Machine-learning estimates, not calculations

SnTe(111)/trigonal La2O3(01-11) junction by surrogate r2SCAN+rVV10 → ideal work of separation 0.49 J/m²
As(0001)/Cu2GeTe3(101) junction by surrogate r2SCAN+rVV10 → ideal work of separation 0.54 J/m²
Pm-3m FeNi3(110) on P-6m2 TaN(10-11) by surrogate r2SCAN+rVV10 → ideal work of separation 4.2 J/m²
MnIr(112)/Al(100) junction by surrogate r2SCAN+rVV10 → ideal work of separation 3.95 J/m²
Re(0001) on Nb-ended NbB2(0001) (aluminium diboride structure) by surrogate r2SCAN+rVV10 (remark: this method has passed no lab check, and failed one on pairs that react) → ideal work of separation 5.62 J/m²
P-6m2 WC(10-10) on P42/mnm IrO2(101) by surrogate r2SCAN+rVV10 → ideal work of separation 3.16 J/m²
VN(100)/Cs2O(0001) junction by surrogate r2SCAN+rVV10 (remark: this method failed a lab check: work of separation) → ideal work of separation 0.39 J/m²
FePt(101)/MgAu(110) junction by surrogate r2SCAN+rVV10 → ideal work of separation 2.99 J/m²
CuAu(110)/1T'-MoTe2(001) junction by surrogate r2SCAN+rVV10 → ideal work of separation 1.06 J/m²
Ni(001) on top of SrO(110) by surrogate r2SCAN+rVV10 (remark: this method failed a lab check: a work of adhesion's change between two substrates) → ideal work of separation 1.75 J/m²
V3Sb(110)/NbIr(101) junction by surrogate r2SCAN+rVV10 → ideal work of separation 4.85 J/m²
Ti5Se4(100)/bcc W(110) junction by surrogate r2SCAN+rVV10 → ideal work of separation 2.11 J/m²
FePt(101)/MgAu(111) junction by surrogate r2SCAN+rVV10 → ideal work of separation 2.56 J/m²
C2/m Al2O3(100) on C2/m NiPS3(001) by surrogate r2SCAN+rVV10 → ideal work of separation 0.36 J/m²
Im-3m Mo(110) on P4/mmm BaNb4O6(100) by surrogate r2SCAN+rVV10 → ideal work of separation 3.37 J/m²
Pnma CoB(210) on Pnnm NiSb2(010) by surrogate r2SCAN+rVV10 → ideal work of separation 1.88 J/m²
AlAsO4(10-12)/CsAu(110) junction by surrogate r2SCAN+rVV10 → ideal work of separation 1.61 J/m²
ZrTe3(001)/Mo3Te4(11-20) junction by surrogate r2SCAN+rVV10 → ideal work of separation 0.26 J/m²
TeO3(01-12)/monoclinic BiVO4(010) junction by surrogate r2SCAN+rVV10 → ideal work of separation 1.88 J/m²
I4/mcm Ta2B(101) on R-3 CaPtF6(01-12) by surrogate r2SCAN+rVV10 (remark: this method failed a lab check: work of separation) → ideal work of separation 4.37 J/m²
Cr(110) on Ca-ended CaSnO3(010) (orthorhombic perovskite structure) by surrogate r2SCAN+rVV10 (remark: this method failed a lab check: a work of adhesion's change between two substrates) → ideal work of separation 1.46 J/m²
I-42m Cu2CdGeTe4(001) on P21/m HfS3(001) by surrogate r2SCAN+rVV10 → ideal work of separation 0.27 J/m²
BaNiF6(11-20)/CaAgP(0001) junction by surrogate r2SCAN+rVV10 → ideal work of separation 2.14 J/m²
RhSi(100)/Tl2PtCl6(110) junction by surrogate r2SCAN+rVV10 (remark: this method failed a lab check: work of separation) → ideal work of separation 0.59 J/m²